triclinic GaGe3W12Se20S25 (space group P-1) was studied in ML-r2SCAN+rVV10, where its formation energy equals -0.55 eV/atom.

Within ML-r2SCAN with HSE06 band edges, substitutional O on the Sb site (OSb) in half-Heusler ZrRhSb (remark: further charges may be stable) is found to have a transition level above valence band (0/-1) of 0.58 eV.

Within ML-r2SCAN with HSE06's shift, Al2O3-In2O3-HfO2 glass (molar ratio 36.8:34.2:29.1) (remark: a learned potential made the glass; this method failed a lab check) is found to have an estimated Tauc gap of 3.65 eV.

Within ML-r²SCAN, Ca8Si7Ge8PPd14Rh2 (space group P-3m1) is found to have a formation energy of -0.77 eV/atom.

Within ML-HSE06, BaAl9Au2 (space group I41/amd) is found to have an estimated band gap of 0.00 eV.

Pm-3m HoHg(100) on Fm-3m K2S(111) was studied in ML-r2SCAN+rVV10 with HSE06 band edges (remark: this method failed a lab check; 4f levels left out), where its electron barrier equals -0.04 eV.

Within ML-r2SCAN+rVV10 with HSE06 band edges, I4/mmm SrGa4(112) on F-43m TiNiSn(100) (remark: this method failed a lab check) is found to have an electron barrier of 0.00 eV.

Within ML-r²SCAN, rhombohedral K3(B12H12)Br (space group R-3m) is found to have a static dielectric constant of 5.61.

An As-on-S antisite defect (AsS) in rhombohedral LiMoAsS (space group R3m) was studied in ML-HSE06 (remark: further charges may be stable), where its transition level above valence band (+1/0) equals 0.01 eV.

Within ML-HSE06, orthorhombic PbSn2O6 (space group Pbcn) is found to have an electronic permittivity of 4.50.

The (31-2) surface of Sc4SbTe4 (space group C2/m) was studied in ML-r2SCAN+rVV10, where its work function equals 4.02 eV.

monoclinic Mg2HfZrN4 (space group P2/m) was studied in ML-r²SCAN, where its electronic permittivity equals 7.44.